Learned estimates of DFT results (not first-principles results).

When TiAl(101) on NiSi(011) (MnP structure) is calculated with ML-r²SCAN+rVV10 (remark: this method failed a lab check), the W_sep is 3.28 J m-2. We ran ML-r²SCAN+rVV10 on the Ta2Si(112)/Cu3Au(111) interface (remark: this method failed a lab check) and found that its W_sep is 3.41 J m-2. We ran ML-r²SCAN+rVV10 on Pt(111) on Co-ended CoSi(111) (FeSi structure) (remark: this method failed a lab check) and found that its W_sep is 3.95 J m-2. When the RuSi(110)/TiN(001) interface is calculated with ML-r²SCAN+rVV10 (remark: this method failed a lab check), the W_sep is 1.80 J m-2. When the ReB2(10−10)/Os(0001) interface is calculated with ML-r²SCAN+rVV10 (remark: this method failed a lab check), the W_sep is 5.36 J m-2. When the YTaO4(010)/Hf(0001) interface is calculated with ML-r²SCAN+rVV10 (remark: this method failed a lab check), the W_sep is 1.93 J m-2. We ran ML-r²SCAN+rVV10 on the MoSi2(001)/Os(0001) interface (remark: this method failed a lab check) and found that its W_sep is 4.83 J m-2. When the B-ended VB2(0001)/Rh(111) interface is calculated with ML-r²SCAN+rVV10 (remark: this method failed a lab check), the W_sep is 4.71 J m-2. When the YOF(0001)/Fe(110) interface is calculated with ML-r²SCAN+rVV10 (remark: this method failed a lab check), the W_sep is 0.56 J m-2. When the TaC(001)/Ni(001) interface is calculated with ML-r²SCAN+rVV10 (remark: this method failed a lab check), the W_sep is 3.56 J m-2. When Sc(0001) on TaSi2(0001) (C40 structure) is calculated with ML-r²SCAN+rVV10 (remark: this method failed a lab check), the W_sep is 3.91 J m-2. When CuAu(101) on BN(0001) (layered boron nitride structure) is calculated with ML-r²SCAN+rVV10 (remark: this method failed a lab check), the W_sep is 0.45 J m-2. When the NbB(111)/Al(111) interface is calculated with ML-r²SCAN+rVV10 (remark: this method failed a lab check), the W_sep is 3.25 J m-2. We ran ML-r²SCAN+rVV10 on the Y2SiO5(001)/CoAl(110) interface (remark: this method failed a lab check) and found that its W_sep is 1.09 J m-2. When the Hf-ended SrHfO3(101)/Tl(0001) interface is calculated with ML-r²SCAN+rVV10 (remark: this method failed a lab check), the W_sep is 0.66 J m-2. When Ba(110) on ZrSiO4(100) (zircon structure) is calculated with ML-r²SCAN+rVV10 (remark: this method failed a lab check), the W_sep is 1.03 J m-2. When Sb(0001) on Pt-ended PtCoO2(0001) (delafossite structure) is calculated with ML-r²SCAN+rVV10 (remark: this method failed a lab check), the W_sep is 3.05 J m-2. We ran ML-r²SCAN+rVV10 on the NbN(001)/Nb(110) interface (remark: this method failed a lab check) and found that its W_sep is 3.21 J m-2. When the Ta-ended tungsten carbide-structured TaN(0001)/La(111) interface is calculated with ML-r²SCAN+rVV10 (remark: this method failed a lab check), the W_sep is 3.23 J m-2. When the Zr-ended SrZrO3(101)/Cr(110) interface is calculated with ML-r²SCAN+rVV10 (remark: this method failed a lab check), the W_sep is 1.85 J m-2. We ran ML-r²SCAN+rVV10 on Li(110) on ZrO2(100) (polar orthorhombic hafnia structure) (remark: this method failed a lab check) and found that its W_sep is 1.57 J m-2. When Ba(110) on MoN(10−11) (δ-MoN structure) is calculated with ML-r²SCAN+rVV10 (remark: this method failed a lab check), the W_sep is 2.06 J m-2. When the RuB2(110)/K(110) interface is calculated with ML-r²SCAN+rVV10 (remark: this method failed a lab check), the W_sep is 1.47 J m-2. When the MoB(112)/Ti(0001) interface is calculated with ML-r²SCAN+rVV10 (remark: this method failed a lab check), the W_sep is 5.15 J m-2. We ran ML-r²SCAN+rVV10 on the SnO2(101)/In(101) interface (remark: this method failed a lab check) and found that its W_sep is 1.40 J m-2. When the NiSi(011)/CoAl(110) interface is calculated with ML-r²SCAN+rVV10 (remark: this method failed a lab check), the W_sep is 3.26 J m-2. When Re(0001) on BaWO4(101) (scheelite structure) is calculated with ML-r²SCAN+rVV10 (remark: this method failed a lab check), the W_sep is 0.61 J m-2. We ran ML-r²SCAN+rVV10 on the O-ended PtCoO2(01−11)/Pd(111) interface (remark: this method failed a lab check) and found that its W_sep is 2.31 J m-2. We ran ML-r²SCAN+rVV10 on the La2SiO5(100)/La(111) interface (remark: this method failed a lab check) and found that its W_sep is 1.31 J m-2. When Cu(001) on ZnTiO3(10−14) (ilmenite structure) is calculated with ML-r²SCAN+rVV10 (remark: this method failed a lab check), the W_sep is 1.17 J m-2. We ran ML-r²SCAN+rVV10 on the RuO2(100)/CuPd(110) interface (remark: this method failed a lab check) and found that its W_sep is 1.80 J m-2. When the TeO2(100)/Ta(110) interface is calculated with ML-r²SCAN+rVV10 (remark: this method failed a lab check), the W_sep is 5.15 J m-2.